These calculated values have been blurred a little, so none is exact

rutile TiO$_2$ (No. 136), O-vacancy-assisted migration of O-site S, charge state +2 by approximate DFT-r2SCAN → ΔE$_m$ for migration in the (0 0 1) plane 1.54 eV